However they are worded, all statements below give machine-learned estimates of the named method's results, not calculations or measurements. Some random noise has been added.

Q: What is the ML-estimated HSE06 full dissociation energy (cost of separating the cluster into a vacancy and individual dopants, all neutral) for a vacancy with three As and one Ge on neighbouring lattice sites in Si? A: 5.5 eV.
[ML-estimated r2SCAN] The segregation energy (final minus initial energy as the dopant leaves the semiconductor interior for the best interface site) for substitutional Sn at the interface of Si(001) with an overlayer of amorphous TiO2 (remark: an idealized interface; a learned potential made the glass) is about -0.10 eV.
When a single F interstitial directly beside Co on the In sublattice in In0.5Ga0.5As, with In and Ga in alternate (001) planes (the real alloy is mostly random) is treated with ML-estimated HSE06, the neutral-pair binding energy is 1.1 eV.
Note on Sb on a host lattice site at the interface of Y3Si5 (AlB2 type with ordered vacancies) on Ge(111) (remark: an idealized interface): segregation energy (dopant energy at the best interface site minus that inside the semiconductor) with ML-estimated r2SCAN is -0.7 eV.
We consider a pair of adjacent defects in Ge comprising one H atom in an interstitial position and Si occupying one Ge site (remark: all defects neutral), for which the ML-estimated HSE06 pair binding energy is 0.4 eV.
Evaluating the binding energy (cost of moving the two defects far apart, all species neutral) for one B atom in an interstitial position next to the Cr_Sc substitutional defect in bixbyite Sc2O3 with ML-estimated HSE06 gives 1.9 eV.
In ML-estimated HSE06, the pair binding strength (energy by which the neutral pair lies below its separate neutral constituents) associated with Si on the Al sublattice next to an interstitial Ag atom in Al2O3 (R-3c) is about 0.0 eV.
